Surrogate-model predictions

cubic C [#227], diffusion of the Co_C-Va_C complex, diamond-cubic, q = 0 by ML-estimated r2SCAN → migration barrier 7.05 eV
hexagonal TaN [#187], diffusion of the Be_N-Va_N complex, WC-type by ML-predicted r2SCAN → migration barrier 4.35 eV
cubic Ir [#225], diffusion of the Re_Ir-Va_Ir complex, fcc by estimated r2SCAN → migration barrier 2.65 eV
zircon-type HfSiO4, Na atom occupying a Hf lattice site complexed with a native O interstitial by surrogate HSE06 → binding energy of the complex for (Na_Hf-O_i)[5-] formed from Na_Hf[3-] + O_i[2-] (positive means attraction) -1.52 eV
4H-SiC, Ta atom occupying a Si lattice site complexed with interstitial F by surrogate HSE06 → binding energy of the complex for (Ta_Si-F_i)[2+] formed from Ta_Si[1+] + F_i[1+] (positive means attraction) 0.53 eV
HfZrO4 [Pc], N on O's site next to Sb on Zr's site, an ordered alloy by estimated HSE06 → binding energy of the complex for neutral pair from neutral constituents (positive means attraction) 3.18 eV
wurtzite GaN [#186], Si atom occupying a N lattice site complexed with a W atom occupying a Ga lattice site by ML-HSE06 → binding energy of the complex for neutral pair from neutral constituents (positive means attraction) 2.85 eV
monoclinic ZrO2 [#14], Be atom occupying a Zr lattice site complexed with a Cl atom occupying an O lattice site by estimated HSE06 (remark: shallow levels aren't counted) → charge-state transition level (1+/1-) referenced to the VBM 1.32 eV
monoclinic HfO2, In atom occupying a Hf lattice site complexed with interstitial N by surrogate HSE06 → binding energy of the complex for EF = Ev + Eg/2 (positive means attraction) -0.02 eV
cubic Y2O3, C atom occupying an O lattice site complexed with a Sc atom occupying an Y lattice site by estimated HSE06 → binding energy of the complex for (C_O-Sc_Y)[1-] formed from C_O[1-] + Sc_Y[0] (positive means attraction) 0.36 eV
ceria (CeO2) [#225], La atom occupying a Ce lattice site complexed with interstitial F by surrogate HSE06 (remark: shallow levels aren't counted) → charge-state transition level (0/2-) referenced to the VBM 1.27 eV
ZnSe [F-43m], Mo migration by the interstitial mechanism, zinc-blende, charge 0 by surrogate r2SCAN → migration barrier 0.94 eV
θ-Al2O3 [C2/m], Fe on Al's site next to Nb on Al's site by ML-HSE06 → binding energy of the complex for (Fe_Al-Nb_Al)[1+] formed from Fe_Al[0] + Nb_Al[1+] (positive means attraction) 0.67 eV
wurtzite AlN [P63mc], In on Al's site next to La on Al's site by ML-predicted HSE06 → binding energy of the complex for p-type limit, EF = Ev (positive means attraction) -0.06 eV
c-BN, Sn atom occupying a B lattice site complexed with interstitial Be by ML-estimated HSE06 → binding energy of the complex for (Sn_B-Be_i)[0] formed from Sn_B[0] + Be_i[0] (positive means attraction) 1.67 eV
α-Ge, interstitial Cr complexed with interstitial F by ML-predicted HSE06 → binding energy of the complex for (Cr_i-F_i)[0] formed from Cr_i[1+] + F_i[1-] (positive means attraction) 0.68 eV
beta-Ga2O3 [#12], La atom occupying a Ga lattice site complexed with a Mo atom occupying a Ga lattice site by ML-HSE06 → binding energy of the complex for (La_Ga-Mo_Ga)[1+] formed from La_Ga[0] + Mo_Ga[1+] (positive means attraction) 0.11 eV
cubic Y3Al5O12 [#230], Mo diffusing interstitially, garnet, q = +1 by surrogate r2SCAN → migration barrier 1.13 eV
CuAu-I ordered InGaAs2 [P-4m2], Ba on Ga's site next to interstitial Cr, an ordered alloy by estimated HSE06 → binding energy of the complex for neutral pair from neutral constituents (positive means attraction) 0.92 eV
rhombohedral perovskite LaAlO3, Cu atom occupying an Al lattice site complexed with a Sr atom occupying a La lattice site by ML-HSE06 → binding energy of the complex for (Cu_Al-Sr_La)[1-] formed from Cu_Al[0] + Sr_La[1-] (positive means attraction) 0.14 eV
zinc blende AlAs [#216], B atom occupying an Al lattice site complexed with interstitial Fe by ML-estimated HSE06 → binding energy of the complex for (B_Al-Fe_i)[2+] formed from B_Al[0] + Fe_i[2+] (positive means attraction) 0.27 eV
cuprite Cu2O, Ca atom occupying a Cu lattice site complexed with an In atom occupying a Cu lattice site by ML-HSE06 (remark: shallow levels aren't counted) → charge-state transition level (2+/1+) referenced to the VBM 0.65 eV
tetragonal SrTiO3 [#140], Sn atom occupying a Ti lattice site complexed with a Zn atom occupying a Sr lattice site by ML-HSE06 → binding energy of the complex for (Sn_Ti-Zn_Sr)[2+] formed from Sn_Ti[0] + Zn_Sr[1+] + h⁺ (positive means attraction) 0.16 eV
monoclinic InGaZnO4 [#10], B diffusing interstitially, ordered crystalline, q = -1 by estimated r2SCAN → migration barrier 1.41 eV
alpha-quartz SiO2, As atom occupying a Si lattice site complexed with a Re atom occupying a Si lattice site by surrogate HSE06 (remark: shallow levels aren't counted) → charge-state transition level (2+/1+) referenced to the VBM 3.01 eV
hexagonal ZnO [#186], H diffusing interstitially, wurtzite, q = -1 by ML-HSE06 → migration barrier 1.11 eV
diamond cubic Si [#227], interstitial Cr complexed with interstitial Li by ML-estimated HSE06 → binding energy of the complex for (Cr_i-Li_i)[1+] formed from Cr_i[0] + Li_i[1+] (positive means attraction) 0.34 eV
sinoite (Si2N2O), Sn atom occupying a Si lattice site complexed with interstitial Li by estimated HSE06 → binding energy of the complex for EF = Ev + Eg/2 (positive means attraction) 0.29 eV
cubic TiC [#225], diffusion of the In_Ti-Va_Ti complex, rock-salt by surrogate r2SCAN → migration barrier 4.77 eV
beta-Si3N4, C atom occupying a Si lattice site complexed with a Ga atom occupying a N lattice site by ML-predicted HSE06 (remark: shallow levels aren't counted) → charge-state transition level (1-/2-) referenced to the VBM 3.8 eV
zinc-blende GaP [F-43m], Al on Ga's site next to F on P's site by surrogate HSE06 (remark: shallow levels aren't counted) → charge-state transition level (0/2-) referenced to the VBM 1.94 eV
cubic InP [#216], Zn atom occupying an In lattice site complexed with interstitial K by surrogate HSE06 → binding energy of the complex for (Zn_In-K_i)[0] formed from Zn_In[1-] + K_i[1+] (positive means attraction) 0.46 eV